{"formula": "Ca2PtW3O9", "sg": "Pmna, orthorhombic", "case": "neutral oxygen monovacancy (VO), oxygen chemical potential at its upper limit", "xc": "ML-r²SCAN", "formation enthalpy [eV]": 4.8}
{"formula": "CuCdF5", "sg": "C2/c, monoclinic", "case": "neutral fluorine monovacancy (VF), fluorine chemical potential at its upper limit", "xc": "ML-r²SCAN", "formation enthalpy [eV]": 1.9}
{"formula": "Ca21Mg14Hg5Te24S16", "sg": "I-4, tetragonal", "case": "neutral mercury monovacancy (VHg), mercury chemical potential at its upper limit", "xc": "ML-r2SCAN+rVV10", "formation enthalpy [eV]": 1.4}
{"formula": "Fe3Ir", "sg": "P2/m, monoclinic", "case": "neutral iridium monovacancy (VIr), iridium chemical potential at its upper limit", "xc": "ML-r²SCAN", "formation enthalpy [eV]": 2.3}